ML estimates for possibly hypothetical materials (not first-principles results)

Within ML-r2SCAN+rVV10 with HSE06 band edges, Ga(010) on Si3N4(10−10) (β-silicon nitride structure) is found to have an electron barrier of 3.30 eV. CuZn(110) on CaTiO3(001) (orthorhombic perovskite structure) was studied in ML-r2SCAN+rVV10 with HSE06 band edges, where its electron barrier equals 0.27 eV. a film of Mo(110) on LiGaO2(100) was studied in ML-r2SCAN+rVV10 with HSE06 band edges, where its electron barrier equals 1.15 eV. Within ML-r2SCAN+rVV10 with HSE06 band edges, a film of W(110) on diamond-structured C(111) is found to have an electron barrier of 4.05 eV. TiN(001) on Nb2O5(110) (B-type pentoxide structure) was studied in ML-r2SCAN+rVV10 with HSE06 band edges, where its electron barrier equals 0.55 eV. Within ML-r2SCAN+rVV10 with HSE06 band edges, Bi(0001) on Sr-ended SrHfO3(010) (orthorhombic perovskite structure) is found to have an electron barrier of 3.57 eV. Within ML-r2SCAN+rVV10 with HSE06 band edges, Ag(001) on NaTaO3(120) (orthorhombic perovskite structure) is found to have an electron barrier of 0.04 eV. Within ML-r2SCAN+rVV10 with HSE06 band edges, a film of CuZn(110) on Li2O(110) is found to have an electron barrier of 3.58 eV. a film of W(110) on BaWO4(101) was studied in ML-r2SCAN+rVV10 with HSE06 band edges, where its electron barrier equals 1.73 eV. a film of Ni(111) on Si2N2O(010) was studied in ML-r2SCAN+rVV10 with HSE06 band edges, where its electron barrier equals 4.25 eV. a film of Cu(111) on YF3(001) was studied in ML-r2SCAN+rVV10 with HSE06 band edges, where its electron barrier equals 4.50 eV. a film of Fe(110) on Y2SiO5(001) was studied in ML-r2SCAN+rVV10 with HSE06 band edges, where its electron barrier equals 2.91 eV. Within ML-r2SCAN+rVV10 with HSE06 band edges, a film of Al3Sc(111) on tetragonal zirconia-structured HfO2(101) is found to have an electron barrier of 1.87 eV. a film of TiN(001) on BeAl2O4(101) was studied in ML-r2SCAN+rVV10 with HSE06 band edges, where its electron barrier equals 3.65 eV. Within ML-r2SCAN+rVV10 with HSE06 band edges, V(110) on La-ended La2SiO5(010) (X1 oxyorthosilicate structure) is found to have an electron barrier of 1.72 eV. a film of W(110) on Sr-terminated SrHfO3(010) was studied in ML-r2SCAN+rVV10 with HSE06 band edges, where its electron barrier equals 1.61 eV. Within ML-r2SCAN+rVV10 with HSE06 band edges, Co(0001) on CaF2(111) (fluorite structure) is found to have an electron barrier of 3.79 eV. Within ML-r2SCAN+rVV10 with HSE06 band edges, Sr(111) on YOF(0001) (rhombohedral oxyfluoride structure) is found to have an electron barrier of 1.07 eV. a film of Fe(110) on zinc blende-structured SiC(110) was studied in ML-r2SCAN+rVV10 with HSE06 band edges, where its electron barrier equals 0.49 eV. Within ML-r2SCAN+rVV10 with HSE06 band edges, a film of Co(0001) on Zr-terminated CaZrO3(010) is found to have an electron barrier of 2.32 eV. Within ML-r2SCAN+rVV10 with HSE06 band edges, a film of CuZn(110) on LiF(001) is found to have an electron barrier of 6.29 eV. a film of Au(111) on LaPO4(010) was studied in ML-r2SCAN+rVV10 with HSE06 band edges, where its electron barrier equals 4.42 eV. a film of Cu(001) on CaZrO3(001) was studied in ML-r2SCAN+rVV10 with HSE06 band edges, where its electron barrier equals 1.81 eV. Within ML-r2SCAN+rVV10 with HSE06 band edges, a film of Tl(0001) on Li3PO4(110) is found to have an electron barrier of 4.40 eV.